These calculated values have been blurred a little, so none is exact.

If you need the migration barrier (in all three dimensions) for Cl migration by the vacancy mechanism in MgO (Fm-3m, rock-salt, on O's site, paired with a vacancy of O, charge +1) (remark: At the highest saddle the closed shell isn't the lowest electronic state), approximate HSE gives about 5.28 eV.
In the approximate r2SCAN+rVV10 with HSE06 band edges description of the 2D heterostructure InSe/WSTe (remark: this method failed a lab check: barrier for holes), the hole barrier from the lower sheet into the upper is 1.84 eV.
Here the binding energy (positive if they attract) (between neutral defects) for the magnesium–vacancy complex (Mg_Cu–v_Cu) in cuprite copper(I) oxide (remark: the host may rearrange around v_Cu(0)) is given by approximate HSE as about 3.08 eV.
The entry for the fluorine–silicon complex (F_O–Si_Y) in bixbyite yttria records the approximate r²SCAN metastable transition level above valence band (+2/+1) as 4.44 eV.
In the approximate HSE description of F on O's site next to Mg on Al's site in α-Al2O3 (R-3c), the binding energy (positive if they attract) (between neutral defects) is 8.36 eV.
The approximate r²SCAN data give the transition level above valence band (0/-2) for Zn on In's site next to Zn on In's site in bixbyite In2O3 (Ia-3) as about 1.32 eV.
[approximate HSE] The binding energy (positive if they attract) (Zr_Al(+1) + v_N(+1) → Zr_Al–v_N(+2)) for Zr on Al's site next to a vacancy of N in wurtzite AlN (P63mc) is about -0.69 eV.
Within approximate HSE06 + SOC, the hole barrier from the first layer into the second for In0.5Al0.3125Ga0.1875P/Al0.4375Ga0.5625As on a (001) GaAs substrate comes to about -0.25 eV.
Density functional theory with approximate PBE0 puts the transition level above valence band (-2/-4) for the nitrogen–nitrogen complex (N_i–N_i) in aluminum nitride (remark: the host may rearrange around N_i–N_i(-4); N_i–N_i(-4) may not be converged) at about 5.58 eV.
Approximate HSE predicts the metastable transition level below conduction band (+3/+2) for the carbon–vacancy complex (C_O–v_O) in monoclinic hafnia (P21/c) to be 3.31 eV.
Q: What is the approximate PBE0 binding energy (positive if they attract) (La_Hf(-1) + v_O(+2) → La_Hf–v_O(+1)) for the lanthanum–vacancy complex (La_Hf–v_O) in polar orthorhombic hafnia (Pca21)? A: 1.7 eV.
In the case of La on Hf's site next to N on O's site in monoclinic HfO2 (P21/c), the lowest energy found relative to the nearest pair (charge -2, 4.24 Å apart) from approximate r²SCAN is -0.3 eV.
For the barium–nitrogen complex (Ba_Hf–N_O) in monoclinic hafnia, the lowest energy found relative to the nearest pair (charge -3, 4.49 Å apart) expected from approximate r²SCAN is -0.43 eV.
We consider the 2D heterostructure WSTe/Mo0.5W0.5Se2, for which the approximate r2SCAN+rVV10 with HSE06 band edges electron barrier from the lower sheet into the upper is about 0.9 eV.
For crystalline NbScN2/amorphous Al2O3, with 2 interfacial O atoms per nm² (remark: a learned potential made the glass), the unrelaxed work of separation at the approximate r²SCAN level of theory is about 2.97 J/m².
Checked the approximate r²SCAN metastable transition level above valence band (-2/-3) for the lanthanum–silicon complex (La_Hf–Si_Hf) in ordered Hf0.5Zr0.5O2 (Pc, alloy with ordered site occupancy) (remark: some electrons of La_Hf–Si_Hf(-3) may be the host's own) and got about 4.28 eV.
Q: What is the approximate r2SCAN+rVV10 with HSE06 band edges conduction offset (film less substrate) for F-43m BP(100) on Fm-3m KI(100)? A: about -1.6 eV.
Applied to molybdenum hopping between interstitial positions in indium(III) oxide (Ia-3, bixbyite, net charge +6) (remark: r2SCAN's barrier changed by -0.56 eV from the smaller supercell to the larger, so it may not be converged in the cell's size; In r2SCAN another form that isn't compact lies up to 0.7 eV below the one that the barrier counts from; The lowest form's or the saddle's largest moves, in the smaller cell and then in HSE06, add up to over 0.8 Å, so HSE06's value is less sure), approximate r²SCAN gives the migration barrier (in all three dimensions) as about 2.25 eV.
